| formula | symmetry | method | intrinsic resistivity at 300 K [μΩ·cm] |
|---|---|---|---|
| LiYSi | P21/c, #14 | ML-r2SCAN | 99 |
| Ni3Sn2Si2 | P21/m, #11 | ML-PBEsol | 12.7 |
| Ce3In3Se6S2O | P4/mmm | ML-r2SCAN | 90 |
| LaScSb2 | Ama2, #40 | ML-PBEsol with spin–orbit coupling | 40.9 |
| TiSiTe | P4/nmm, #129 | ML-r2SCAN | 23.7 |
| ScBe | Pm-3m, #221 | ML-r2SCAN | 21.4 |
| Pt2Zn3 | P63/mmc, #194 | ML-r2SCAN | 9.4 |
| Li6Zn5Ag5Sn4 | P21/m, #11 | ML-r2SCAN | 19.8 |
| Pd5AgAl6 | P2/m, #10 | ML-PBEsol with spin–orbit coupling | 9.2 |
| YZn4Ge2 | C2/m, #12 | ML-r2SCAN | 28.0 |
| Sr9Si3Te8Pt5 | Cmm2 | ML-r2SCAN | 87 |
| Zr2Ga4Cu3Pt6 | P3m1, #156 | ML-PBEsol with spin–orbit coupling | 34.7 |
| GaFeMo3W3N10 | P-4m2 | ML-PBEsol | 42.1 |
| RuRh3Ge16Al4 | P3m1, #156 | ML-r2SCAN | 74 |
| YZrCu2 | P4/mmm, #123 | ML-r2SCAN | 38.7 |
| Ta5In2C3 | R-3m, #166 | ML-PBEsol | 27.7 |
| PuFe3 | Pm-3m, #221 | ML-PBEsol | 38.2 |
| ScIn3 | Pm-3m | ML-r2SCAN | 15.1 |
| Fe3CoSi | I-42m, #121 | ML-r2SCAN | 14.3 |
| ScSi2 | Cmcm, #63 | ML-r2SCAN | 15.6 |
| YGa3 | Pm-3m | ML-PBEsol | 13.8 |
| Pd3Ga2 | P-42m | ML-r2SCAN | 15.4 |
| LuHf3Mg4Si4 | P-6m2, #187 | ML-r2SCAN | 33.6 |
| Pd5ScAs | P4/mmm, #123 | ML-r2SCAN | 16.4 |
| CoRu3 | P63/mmc | ML-r2SCAN | 21.5 |
| Y3Mn2N6 | Fd-3m | ML-r2SCAN | 115 |
| BaOs2 | P63/mmc, #194 | ML-PBEsol with spin–orbit coupling | 71 |
| KZr2Te4 | Fd-3m | ML-r2SCAN | 187 |
| In4Sm3Se | I-42m, #121 | ML-r2SCAN | 74 |
| Th4BiAs3 | Pm-3m, #221 | ML-r2SCAN | 21.6 |
| Co4B2Pt | P63/mmc | ML-r2SCAN | 22.2 |
| CaY2Sn9 | P4/mmm, #123 | ML-r2SCAN | 26.5 |